{"formula": "Ba₂MoO₅", "sg": "Pnma", "xc": "ML-DFT-r2SCAN", "mean electron effective mass [electron masses]": 2.4}
{"formula": "PbSe₂", "sg": "Immm", "xc": "ML-DFT-r2SCAN", "resistivity at 300 K [μΩ cm]": 75}